ULiS₃ [#161]
functional: ML-r²SCAN+U
maximum phonon frequency: 409 1/cm

GaAlP$_{2}$ [R3m, rhombohedral], substitutional Si on the Ga site (Si$_\text{Ga}$), at the defect's most favorable μ limit
functional: ML-r²SCAN with HSE06 band edges
remark: further charges may be stable
formation energy at the VBM for charge state +1: -1.08 eV

Ge$_{3}$C$_{5}$N$_{8}$ [Fd-3m, cubic]
functional: ML-r2SCAN
vibrational free energy F$_{vib}$ at T = 298 K: 80 meV per atom

Cu$_{2}$CdSiSeS$_{3}$ [Cm, monoclinic], substitutional In on the Cd site (In$_\text{Cd}$)
functional: ML-HSE06
remark: further charges may be stable
donor ionization energy (+/0): 0.43 eV

NpOS [R-3m]
functional: ML-r²SCAN+rVV10
valence band DOS mass: 4.2 m_e

La$_{2}$MgZn$_{3}$ [P-3m1, trigonal]
functional: ML-r2SCAN
−ε$_{1}$/ε$_{2}$ at 633 nm: 0.35

C7H14CdI2O11P2 [P-1]
functional: ML-r²SCAN+rVV10
estimated E$_{g}$^dir: 3.05 eV

ScMgSi$_{2}$ [Pnma, orthorhombic]
functional: ML-r2SCAN
σ$_{abs}$/V for a small spherical nanoparticle in water at λ = 400–700 nm: 12.3 μm²/μm³

cubic rubidium calcium fluoride (100) covered by rhombohedral trinickel diselenide (10-11)
functional: ML-r²SCAN+rVV10 with HSE06 band edges
remark: this method failed a lab check
hole injection barrier: 4.72 eV

PdP$_{2}$O$_{6}$ [Imm2, orthorhombic]
functional: ML-r2SCAN
Debye temp.: 358 K

MgCu3Cr2Sb2O12 [C2/c]
functional: ML-r2SCAN
bandwidth of the spin-wave dispersion: 64 meV

Cu$_{4}$MnSi$_{2}$S$_{7}$ [C2, monoclinic], at a temperature of 300 K
functional: ML-r2SCAN
median lifetime of the phonons responsible for heat conduction: 47 ps

Na2Pu3AgF18 [P-31m]
functional: ML-HSE06
R (below E$_{g}$): 0.0465

SrYGa4Au5 [Fmmm]
functional: ML-r2SCAN
reflectance at 650 nm: 65.5 %

YNi$_{2}$CuSn$_{4}$ [R3m, rhombohedral]
functional: ML-r2SCAN
density: 7.79 g/cc

SiH4CI2Cl2 [C2/c]
functional: ML-r²SCAN+rVV10 and r²SCAN
absolute infrared intensity of the most intense band: 434 km/mol